Machine-learning estimates, not calculations

Within surrogate r2SCAN+rVV10, an orthorhombic Y$_3$Ge$_5$(001)/cubic Na(110) stack is found to have a work of separation of 1 J/m². Within surrogate r2SCAN+rVV10, an orthorhombic ZrGe(110)/hexagonal La(0001) stack is found to have a work of separation of 2.3 J/m². Within surrogate r2SCAN+rVV10, Pmn21 TaIrTe4(001) on P4mm PbTiO3(100) (remark: this method failed a lab check: work of separation) is found to have a work of separation of 0.4 J/m². Within surrogate r2SCAN+rVV10, P-3m1 CaMg2As2(0001) on R-3 NiTiO3(0001) is found to have a work of separation of 1.7 J/m². a cubic Pd(111)/orthorhombic AlTaO$_4$(010) stack was studied in surrogate r2SCAN+rVV10 (remark: this method failed a lab check: work of separation), where its work of separation equals 1.3 J/m². a cubic ErMg(111)/hexagonal Ta$_3$AlC$_2$(0001) stack was studied in surrogate r2SCAN+rVV10, where its work of separation equals 3.7 J/m². Within surrogate r2SCAN+rVV10, a hexagonal Pm(0001)/cubic NiSi$_2$(111) stack is found to have a work of separation of 3.6 J/m². Within surrogate r2SCAN+rVV10, a hexagonal Zr$_5$Al$_3$C(10$\bar{1}$0)/cubic YPd$_3$(100) stack is found to have a work of separation of 4.3 J/m². Within surrogate r2SCAN+rVV10, a cubic Pd(111)/cubic BP(111)B stack (remark: this method failed a lab check: work of separation) is found to have a work of separation of 3.3 J/m². Within surrogate r2SCAN+rVV10, Pnnm CaCl2(100) on Fm-3m MgO(100) is found to have a work of separation of 0.2 J/m². Within surrogate r2SCAN+rVV10, a tetragonal Ta$_2$B(211)/cubic ThGe(100) stack is found to have a work of separation of 3.1 J/m². P63mc BeO(10-10) on P-3m1 CaMg2As2(10-11) was studied in surrogate r2SCAN+rVV10, where its work of separation equals 0.7 J/m². a tetragonal MnAl(001)/tetragonal LaOBr(001) stack was studied in surrogate r2SCAN+rVV10 (remark: this method failed a lab check: work of separation), where its work of separation equals 0.4 J/m². P63/mmc Zr(0001) on Pmmn Cu3Sn(100) was studied in surrogate r2SCAN+rVV10, where its work of separation equals 3.3 J/m². a tetragonal Sn(110)/rhombohedral RbTbSe$_2$(11$\bar{2}$0) stack was studied in surrogate r2SCAN+rVV10 (remark: this method failed a lab check: work of separation), where its work of separation equals 0.6 J/m². I-42d ZnSnP2(110) on F-43m ThNiSn(110) was studied in surrogate r2SCAN+rVV10, where its work of separation equals 1.9 J/m². Within surrogate r2SCAN+rVV10, a cubic Co(111)/hexagonal Tl(10$\bar{1}$0) stack is found to have a work of separation of 2 J/m². Within surrogate r2SCAN+rVV10, a cubic HoHg(111)/tetragonal Ti$_5$Te$_4$(110) stack is found to have a work of separation of 1.5 J/m². a tetragonal NbPd$_3$(001)/hexagonal TlInS$_2$(10$\bar{1}$2) stack was studied in surrogate r2SCAN+rVV10 (remark: this method failed a lab check: work of separation), where its work of separation equals 2.4 J/m². Within surrogate r2SCAN+rVV10, a hexagonal Mg(0001)/orthorhombic MoO$_3$(100) stack (remark: this method failed a lab check: work of separation) is found to have a work of separation of 3 J/m². CoAl(110) on Ti-ended Ti2AlN(0001) (211 MAX structure) was studied in surrogate r2SCAN+rVV10 (remark: this method has passed no lab check, and failed one on pairs that react), where its work of separation equals 5 J/m². P63/mmc Ti2GaN(0001) on Cmce Ga(001) was studied in surrogate r2SCAN+rVV10, where its work of separation equals 3.8 J/m². Within surrogate r2SCAN+rVV10, a hexagonal Tc(10$\bar{1}$0)/tetragonal ZnF$_2$(100) stack (remark: this method failed a lab check: work of separation) is found to have a work of separation of 1 J/m². VC(001) with a Ce(111) overlayer was studied in surrogate r2SCAN+rVV10 (remark: this method has passed no lab check, and failed one on pairs that react), where its work of separation equals 2.9 J/m². Within surrogate r2SCAN+rVV10, Pnma NiGe(001) on I4/mmm TiAl3(101) is found to have a work of separation of 3.3 J/m². Within surrogate r2SCAN+rVV10, a monoclinic ZnWO$_4$(110)/trigonal BaMg$_2$P$_2$(0001) stack is found to have a work of separation of 1.2 J/m². R-3m KTbS2(0001) on R3m ZrCl2(0001) was studied in surrogate r2SCAN+rVV10, where its work of separation equals 0.2 J/m². a cubic HfN(100)/cubic BeS(110) stack was studied in surrogate r2SCAN+rVV10 (remark: this method failed a lab check: work of separation), where its work of separation equals 0.9 J/m². P63/mmc Zn(0001) on P6/mmm SrPd5(0001) was studied in surrogate r2SCAN+rVV10, where its work of separation equals 3.4 J/m². Within surrogate r2SCAN+rVV10, I4/mmm NbGa3(101) on Pnma BaCl2(001) (remark: this method failed a lab check: work of separation) is found to have a work of separation of 0.5 J/m². Within surrogate r2SCAN+rVV10, P6/mmm ScB2(11-20) on I41/amd TaBO4(110) (remark: this method failed a lab check: work of separation) is found to have a work of separation of 1.9 J/m². Within surrogate r2SCAN+rVV10, Y(0001) on CoSi(001) (FeSi structure) (remark: this method has passed no lab check, and failed one on pairs that react) is found to have a work of separation of 3.7 J/m².